{"compound": "Pd6InSn5", "space_group": "C2/m", "method": "ML-r²SCAN", "interband ε2 at 2 eV": 16.4}
{"compound": "O8 Sc1 Sn2 Ta1", "space_group": "I-4m2, #119", "method": "ML-r²SCAN", "strongest IR peak position [cm^-1]": 435}
{"compound": "SrLaN", "space_group": "P4/mmm", "method": "ML-r²SCAN", "lowest bare plasma energy over all polarisations [eV]": 2.31}
{"compound": "Al4 Ga2 La1 Pt1", "space_group": "P-1, #2", "method": "ML-r²SCAN", "transverse sound velocity [km/s]": 2.96}
{"compound": "Fr2TlSb", "space_group": "P21/m", "method": "ML-r2SCAN+rVV10 shifted to the HSE06 gap", "long-wavelength birefringence": 0.74}
{"compound": "Mo8 Pd1 Pt3 Ti4", "space_group": "F-43m, #216", "method": "ML-r²SCAN", "reflectance (λ = 650 nm) [%]": 63.6}
{"compound": "Mg3Ni8Mo4O26", "space_group": "P-1", "method": "ML-r2SCAN+U", "maximum spin moment within an atomic sphere [μ_B]": 1.69}
{"compound": "P21/m V2O5(001) on P63/mmc MoSe2(0001)", "method": "ML-r2SCAN+rVV10", "smallest cross-interface atomic separation [Å]": 3.01}
{"compound": "Cr1 Mo3 S6 Te1 Y1", "space_group": "P-6m2, #187", "method": "ML-r2SCAN+rVV10", "first moment of the normalized phonon density of states [cm^-1]": 240}
{"compound": "La4Cu20Au7I", "space_group": "I4mm", "method": "ML-r²SCAN", "largest principal plasma frequency [eV]": 3.89}
{"compound": "Ag2 Cd1 Ge1 O4", "space_group": "Pc, #7", "method": "ML-r2SCAN+rVV10", "magnetization M [μB/atom]": 0.000}
{"compound": "CrCoSi2Ge2Pd12", "space_group": "Cc", "method": "ML-r²SCAN", "D(EF) with spin-orbit interaction [per eV per atom]": 0.343}